A fitted model's guesses for materials that may not exist:

## rhombohedral Sr3P2O8 (01-15)/tetragonal Ba2HfS4 (001) stack
ML-r2SCAN+rVV10 with HSE06 band edges results
valence offset (film less substrate): -2.5 eV

## trigonal Pr2O3 (0001)/tetragonal CuGaSe2 (110) stack
ML-r2SCAN+rVV10 with HSE06 band edges results
remark: 4f levels left out
valence offset (film less substrate): -2.2 eV

## trigonal InSiTe3 (0001)/trigonal SrZn2As2 (10-11) stack
ML-r2SCAN+rVV10 with HSE06 band edges results
valence offset (film less substrate): -1.1 eV

## orthorhombic BaSiN2 (010)/tetragonal Ba2CaWO6 (101) stack, coincidence cell 3
ML-r2SCAN+rVV10 with HSE06 band edges results
valence offset (film less substrate): 2.0 eV

## F-43m BN(100) on Fm-3m Mg2Sn(110)
ML-r2SCAN+rVV10 with HSE06 band edges results
valence offset (film less substrate): -3.0 eV

## P21/c LaTaO4(001) on P42/mnm SnO2(110)
ML-r2SCAN+rVV10 with HSE06 band edges results
valence offset (film less substrate): 0.2 eV

## cubic In2O3 (100)/hexagonal MoTe2 (0001) stack
ML-r2SCAN+rVV10 with HSE06 band edges results
valence offset (film less substrate): -2.1 eV

## Pm-3m CsBr(110) on P4mm BaTiO3(100)
ML-r2SCAN+rVV10 with HSE06 band edges results
valence offset (film less substrate): 0.4 eV

## orthorhombic RbO (011)/rhombohedral Ga2O3 (0001) stack
ML-r2SCAN+rVV10 with HSE06 band edges results
valence offset (film less substrate): 2.3 eV

## orthorhombic PtO2 (010)/cubic La2Hf2O7 (110) stack
ML-r2SCAN+rVV10 with HSE06 band edges results
valence offset (film less substrate): 0.4 eV

## Fm-3m CaTe(100) on I-42d CdSnP2(100), fit 2
ML-r2SCAN+rVV10 with HSE06 band edges results
valence offset (film less substrate): 0.0 eV

## rhombohedral MgAl2Se4 (0001)/orthorhombic YCrO3 (110) stack
ML-r2SCAN+rVV10 with HSE06 band edges results
valence offset (film less substrate): 0.7 eV

## cubic AgBr (100)/rhombohedral MgCN2 (01-12) stack
ML-r2SCAN+rVV10 with HSE06 band edges results
valence offset (film less substrate): 0.5 eV

## orthorhombic YAlO3 (001)/tetragonal InGaAs2 (001) [zincblende (100)] stack
ML-r2SCAN+rVV10 with HSE06 band edges results
valence offset (film less substrate): -3.6 eV

## P63/mmc LiNbO2(0001) on Pa-3 MgTe2(110)
ML-r2SCAN+rVV10 with HSE06 band edges results
valence offset (film less substrate): 1.2 eV

## hexagonal MoS2 (0001)/monoclinic In2Ge2O7 (110) stack
ML-r2SCAN+rVV10 with HSE06 band edges results
valence offset (film less substrate): 2.8 eV